Estimated by a model fitted to DFT

crystal & system & method & remark & result \\
\hline
CdTe & Si-on-Cd substitution adjacent to interstitial Cd & ML-predicted hybrid DFT (HSE06) & shallow levels aren't counted & charge-state transition level (+2/+1) under the CBM 0.05 eV \\
InP & interstitial Cr diffusion, neutral & surrogate hybrid DFT (HSE06) & - & migration barrier 0.8 eV \\